Machine-learning estimates, not calculations

{"formula": "OZn", "sg": "No. 186", "case": "palladium hopping between interstitial positions, wurtzite, 2+ charge state", "xc": "ML-estimated r²SCAN", "migration barrier [eV]": 0.98}
{"formula": "HfO4Zr", "sg": "No. 7", "case": "argon hopping between interstitial positions, ordered ferroelectric, neutral charge state", "xc": "ML-estimated r²SCAN", "migration barrier [eV]": 1.5}
{"formula": "YOF", "sg": "R-3m", "case": "Na migration by the interstitial mechanism, rhombohedral, charge +1", "xc": "ML-predicted r²SCAN", "migration barrier [eV]": 1.75}
{"formula": "Ta", "sg": "Im-3m", "case": "Bi migration by the vacancy mechanism, bcc, on Ta's site, paired with a vacancy of Ta", "xc": "ML-predicted r²SCAN", "migration barrier [eV]": 1.11}